Surrogate-model predictions

monoclinic HfO₂ [P2₁/c], (Be_{Hf} + Si_{Hf}) complex
functional: ML-HSE06 hybrid DFT
binding energy (positive if they attract) (Fermi level at the conduction band's bottom): -0.08 eV

SiGe [F-43m], Fe migration by the interstitial mechanism, ordered zinc-blende, charge +2
functional: ML-estimated r2SCAN meta-GGA
migration barrier: 0.68 eV

hexagonal GeO₂, (P_{Ge} + Cuᵢ) complex
functional: surrogate HSE06 hybrid DFT
remark: shallow levels aren't counted
transition level above valence band (+2/0): 3.5 eV

4H-SiC [P63mc], Ag on C's site next to interstitial C
functional: ML-HSE06 hybrid DFT
binding energy (positive if they attract) (Fermi level at mid-gap): 3.21 eV

monoclinic ZrO2 [P21/c], S on O's site next to Se on O's site
functional: ML-HSE06 hybrid DFT
binding energy (positive if they attract) (S_O(-1) + Se_O(0) → S_O–Se_O(-1)): 0.44 eV

Si₃N₄ [P6₃/m], diffusion of interstitial germanium, β-phase, +1 charge state
functional: surrogate HSE06 hybrid DFT
migration barrier: 0.16 eV

cubic In₂O₃, (Be_{In} + Oᵢ) complex
functional: estimated HSE06 hybrid DFT
binding energy (positive if they attract) (Fermi level at the conduction band's bottom): 0.53 eV

2H-WSe₂, (O_{Se} + Crᵢ) complex
functional: ML-HSE06 hybrid DFT
binding energy (positive if they attract) (between neutral defects): 0.21 eV

2H-MoS₂, (Cl_{S} + Lu_{Mo}) complex
functional: ML-predicted HSE06 hybrid DFT
binding energy (positive if they attract) (Fermi level at mid-gap): 0.83 eV

InGaZnO₄ (indium gallium zinc oxide) [P2/m], diffusion of interstitial phosphorus, ordered crystalline, +1 charge state
functional: ML-HSE06 hybrid DFT
migration barrier: 1.06 eV

GaN (gallium nitride), (As_{Ga} + Zn_{Ga}) complex
functional: ML-HSE06 hybrid DFT
binding energy (positive if they attract) (As_Ga(0) + Zn_Ga(-1) → As_Ga–Zn_Ga(-1)): 0.17 eV

zinc-blende GaP [F-43m], In on Ga's site next to Se on P's site
functional: ML-estimated HSE06 hybrid DFT
binding energy (positive if they attract) (In_Ga(0) + Se_P(+1) → In_Ga–Se_P(+1)): 0.03 eV